## VB (101)–Ru (0001) interface
ML-r2SCAN+rVV10 results
separation between the metal and substrate slabs: 1.62 Å

## Ni$_{2}$B (112)–Ca (001) interface
ML-r2SCAN+rVV10 results
separation between the metal and substrate slabs: 1.69 Å

## β-gallia-structured Ga$_{2}$O$_{3}$ (100)–NiAl (110) interface
ML-r2SCAN+rVV10 results
separation between the metal and substrate slabs: 2.19 Å

## Be(0001) on ZnAl2O4(001) (spinel structure)
ML-r2SCAN+rVV10 results
separation between the metal and substrate slabs: 2.02 Å